# Approximate values from a learned model for materials that may not exist

ML-DFT (r2SCAN) run on Y3Au2 contact on 3C-SiC(100) finished: interfacial energy per unit area (γ_int) = 1.40 J/m2
ML-r²SCAN+rVV10 with HSE06 band edges run on Al(111) on a SrO(110) substrate finished: n-type Schottky barrier height = 0.76 eV